A boron interstitial defect in Ta2Cd2O7 (Fd-3m, No. 227) was studied in an ML model of the study of a defect (r2SCAN, against HSE06's band edges, with one trapped carrier's self-interaction removed) (remark: further charges may be stable), where its defect formation energy (DFE) with E_F at the center of the band gap, under defect-favoring growth conditions equals -1.9 eV.

A manganese-on-aluminum substitution in ordered In0.25Al0.75N (Cm, No. 8) was studied in an ML model of the study of a defect (r2SCAN, against HSE06's band edges) (remark: further charges may be stable), where its defect formation energy (DFE) with E_F at the center of the band gap, under defect-favoring growth conditions equals 1.0 eV.

A palladium antisite on the oxygen site in PdSb32O47 (P1, No. 1) (defect formation energy minimized over growth conditions) was studied in ML-r2SCAN with HSE06 band edges (remark: further charges may be stable), where its formation energy (E_F = E_g/2) equals 1.9 eV.

Within ML-r2SCAN with HSE06 band edges, Tl on Pb's site in Pb2TmSbO6 (R-3) (in the growth that favours it most) (remark: further charges may be stable) is found to have a formation energy (E_F = E_g/2) of -0.2 eV.